- amorphous HfO2 covered by PtSi3, interfacial oxygen 2 nm⁻²: ML-r2SCAN (remark: a learned potential made the glass; this method failed a lab check) effective work function 3.86 eV
- β-(In0.25Ga0.75)2O3/β-Ga2O3 interface on β-Al0.25Ga1.75O3(001): an ML model of a dielectric-dependent hybrid + spin-orbit coupling (remark: this method failed a lab check) electron barrier from the first layer into the second 0.37 eV
- Mg16Te7Se2S7 [R-3, #148]: ML-r2SCAN electronic permittivity by r2SCAN 6.35
- amorphous Si98Au2 oxide: ML-r2SCAN+rVV10 (remark: a learned potential made the glass) Young's modulus 67 GPa
- BiYO3 [R3c], Y and Bi on each other's sites, charge: 0: ML-r2SCAN energy to exchange two nearby atoms 0.46 eV
- La2Si2O7 [P2_1/c, #14], Si on the O site (Si_O): ML-DD-RSH-CAM (remark: further charges may be stable) transition level above valence band (0/-1) 5.42 eV
- a-Hf0.25S0.75: ML-r2SCAN (remark: a learned potential made the glass) static dielectric constant 13.0
- amorphous SiO2 covered by Ag3Co: ML-r2SCAN (remark: a learned potential made the glass) unrelaxed work of separation 0.18 J/m²
- Tb2Y3SbO10 [C2/c]: ML-r2SCAN shear modulus 78 GPa
- PrSr4CuP6 (10-10) surface [P6_3/mmc, #194]: ML-r2SCAN+U (remark: 4f levels left out) ionization potential 3.16 eV
- NpBi3O7 [P-1, #2]: ML-r2SCAN energy of formation -1.95 eV per atom
- amorphous As40Sb15Ga11Te34: ML-r2SCAN+rVV10 (remark: a learned potential made the glass) formation energy 0.00 eV/atom
- Pm-3m SrTl(110) on P63/mmc MoSe2(0001): ML-r2SCAN+rVV10 (remark: this method failed a lab check) work of separation 0.72 J/m²
- Y2W3O12 [P213]: ML-r2SCAN estimated band gap 5.28 eV
- β-Ga2O3/β-(Al0.75In0.25)2O3 interface on β-In0.25Ga1.75O3(010): an ML model of a dielectric-dependent hybrid + spin-orbit coupling (remark: this method failed a lab check) hole barrier from the first layer into the second 0.26 eV
- amorphous As77La23 oxide: an ML model of a learned potential density 4.26 g/cm³
- amorphous B59Y22Si19 oxynitride with 45% N: ML-r2SCAN+rVV10 (remark: a learned potential made the glass) density 3.13 g/cm³
- monolayer BiOCl on MoSi2(110): ML-r2SCAN+rVV10 unrelaxed work of separation 0.50 J/m²
- Cs2MgGeS4 [Fddd]: ML-r2SCAN+rVV10 shear modulus 7.2 GPa
- Cd2Ca2PoS3 [C2, #5]: ML-HSEsol (remark: without LO-TO splitting) top optical phonon 302 cm⁻¹
- C9H10Cl2N2O3 [P-1, #2]: ML-r2SCAN+rVV10 estimated band gap 2.92 eV
- Ge2SiN4 [R-3, #148], Al on the Si site (Al_Si): an ML model of the study of a defect (r2SCAN, against HSE06's band edges) (remark: further charges may be stable) defect's formation energy in mid-gap, under the growth that favours it 0.65 eV
- NbLuO4 [C2/m, #12]: ML-QSGW estimated band gap 6.88 eV
- SnTiRb4Se5S [P-1, #2]: ML-r2SCAN+rVV10 hole mass 5.5 m_e